Crystal & Symmetry & System & Functional & DFT-HSE06 adsorption energy of atomic oxygen [eV] \\
\hline
SrPdSn$_3$ & I4mm & (110) facet & an ML model of the study of adsorption in HSE06 (starting from r²SCAN's structures) & 0.00 \\